Surrogate-model predictions

monoclinic HfO2 (P21/c), Mn_i migration, 4+ charge state | ML-predicted HSE06 hybrid DFT | migration barrier 2.69 eV
CdTe (F-43m), Hf migration by the interstitial mechanism, zinc-blende, charge +3 | surrogate HSE06 hybrid DFT | migration barrier 1.45 eV
3C-SiC (F-43m), Zn_i migration, neutral charge state | estimated HSE06 hybrid DFT | migration barrier 1.54 eV
wurtzite AlN (P63mc), vacancy-assisted diffusion of substitutional Ni on Al sites, 2- charge state | ML-estimated r2SCAN meta-GGA | migration barrier 2.39 eV
C (Fd-3m), vanadium migration by the interstitial mechanism, diamond-cubic, charge -1 | estimated HSE06 hybrid DFT | migration barrier 3.39 eV
ordered zinc blende InGaAs2 (P-4m2), W_i migration, 6+ charge state | surrogate r2SCAN meta-GGA | migration barrier 2.09 eV
diamond-cubic Si (Fd-3m), vacancy-assisted diffusion of substitutional Sn on Si sites, 2- charge state | ML-r2SCAN meta-GGA | migration barrier 1.78 eV
zircon-type HfSiO4 (I41/amd), Ru_i migration, 4+ charge state | surrogate HSE06 hybrid DFT | migration barrier 1.29 eV
zinc blende ZnSe (F-43m), vacancy-assisted diffusion of substitutional S on Se sites, 2- charge state | ML-predicted r2SCAN meta-GGA | migration barrier 2.46 eV
β-Si3N4 (P63/m), C_i migration, 2- charge state | surrogate r2SCAN meta-GGA | migration barrier 1.01 eV
Y3Al5O12 (Ia-3d), vanadium migration by the interstitial mechanism, garnet, charge +2 | ML-estimated r2SCAN meta-GGA | migration barrier 1.14 eV
rock salt MgO (Fm-3m), Cl_i migration, 1- charge state | estimated r2SCAN meta-GGA | migration barrier 1.46 eV
rhombohedral LiTaO3 (R3c), Te_i migration, neutral charge state | estimated r2SCAN meta-GGA | migration barrier 0.86 eV
bixbyite Sc2O3 (Ia-3), vacancy-assisted diffusion of substitutional Fe on Sc sites, 3- charge state | estimated r2SCAN meta-GGA | migration barrier 2.29 eV
GaAs (F-43m), Ge migration by the interstitial mechanism, zinc-blende, charge -2 | ML-estimated r2SCAN meta-GGA | migration barrier 1.08 eV
GaP (F-43m), Co migration by the interstitial mechanism, zinc-blende, charge +1 | ML-estimated r2SCAN meta-GGA | migration barrier 0.66 eV
wurtzite ZnO (P63mc), Fe_i migration, 2+ charge state | ML-r2SCAN meta-GGA | migration barrier 0.77 eV
zinc blende BN (F-43m), vacancy-assisted diffusion of substitutional Sr on B sites, 4- charge state | ML-predicted r2SCAN meta-GGA | migration barrier 3.67 eV
ZrO2 (P42/nmc), S migration by the vacancy mechanism, tetragonal, on O's site, paired with a vacancy of O, charge 0 | surrogate HSE06 hybrid DFT | migration barrier 2.47 eV
rhombohedral LaAlO3 (R-3c), Pd_i migration, 4+ charge state | surrogate HSE06 hybrid DFT | migration barrier 2.65 eV
GaN (P63mc), Cl migration by the vacancy mechanism, wurtzite, on N's site, paired with a vacancy of N, charge +3 | ML-predicted r2SCAN meta-GGA | migration barrier 3.88 eV
cuprite Cu2O (Pn-3m), Ni_i migration, 2+ charge state | ML-r2SCAN meta-GGA | migration barrier 0.75 eV
Al2O3 (C2/m), S migration by the interstitial mechanism, θ-phase, charge +2 | estimated HSE06 hybrid DFT | migration barrier 0.73 eV
ordered zinc blende SiGe (F-43m), P_i migration, 3+ charge state | ML-r2SCAN meta-GGA | migration barrier 1.09 eV
BeO (P63mc), Ti migration by the interstitial mechanism, wurtzite, charge +2 | ML-r2SCAN meta-GGA | migration barrier 1.25 eV
diamond-cubic Ge (Fd-3m), Ga_i migration, neutral charge state | surrogate r2SCAN meta-GGA | migration barrier 0.86 eV
ordered ferroelectric HfZrO4 (Pc), N_i migration, 1- charge state | ML-HSE06 hybrid DFT | migration barrier 1.01 eV
TiO2 (P42/mnm), Co migration by the interstitial mechanism, rutile, charge +2 | surrogate r2SCAN meta-GGA | migration barrier 1.16 eV
zinc blende ZnS (F-43m), vacancy-assisted diffusion of substitutional Ta on Zn sites, 2- charge state | ML-r2SCAN meta-GGA | migration barrier 1.69 eV
rhombohedral YOF (R-3m), Hf_i migration, 2+ charge state | estimated HSE06 hybrid DFT | migration barrier 1.89 eV
fcc Cu (Fm-3m), vacancy-assisted diffusion of substitutional Zn on Cu sites | surrogate r2SCAN meta-GGA | migration barrier 0.84 eV
zinc blende AlAs (F-43m), Nb_i migration, 4+ charge state | ML-HSE06 hybrid DFT | migration barrier 1.97 eV